At the ML-RPBE level, the (311) face of cubic F$_{8}$Ru$_{9}$Si$_{7}$ in Fm$\bar{3}$m, no. 225 shows a RPBE adsorption energy of OH of -0.5 eV.